# Output of a DFT surrogate (not calculations)

## KNaLaTaO5 (P4/nmm), Tc on Ta's site
ML-r2SCAN with HSE06 band edges results
remark: further charges may be stable
(0/+) donor level above the valence band: 2.45 eV

## VO<sub>2</sub>H (Cmc2<sub>1</sub>), H vacancy (Vac<sub>H</sub>)
ML-HSE06 results
remark: further charges may be stable
(0/+) donor level above the valence band: 0.61 eV

## V<sub>2</sub>Mg<sub>2</sub>O<sub>7</sub> (P2<sub>1</sub>/c), N substituting for O (N<sub>O</sub>)
ML-HSE06 results
remark: further charges may be stable
(0/+) donor level above the valence band: 1.84 eV

## MgCd3Te4 (P-43m), Al on Mg's site
ML-HSE06 results
remark: further charges may be stable
(0/+) donor level above the valence band: 2.00 eV

## Zn<sub>2</sub>BaN<sub>2</sub> (P-3m1), N vacancy (VN)
ML-HSE06 results
remark: further charges may be stable
(0/+) donor level above the valence band: 1.35 eV

## BaNbSbO6 (P-31c), Cr on Nb's site
ML-HSE06 results
remark: further charges may be stable
(0/+) donor level above the valence band: 0.87 eV

## Ag3(AsF6)Br2 (C2/m), Br on F's site
ML-HSE06 results
remark: further charges may be stable
(0/+) donor level above the valence band: 0.29 eV

## SnPtSe (Pca2<sub>1</sub>), H in an interstitial position (H<sub>i</sub>)
ML-r2SCAN with HSE06 band edges results
remark: further charges may be stable
(0/+) donor level above the valence band: 0.62 eV